Estimates, from a fitted model

ML-estimated mean atomic volume [Å³]
MgYCuS3 (Pnma) 19.39
NbTc 15.87
MgGaPt 16.51
Pb2H8C8SO4 11.84
EuAg2P4 (Fddd) 20.4
TlInO2 15.90
Mo0.1AuS0.9O4 14.17
Mg7Sn2H6O14 8.98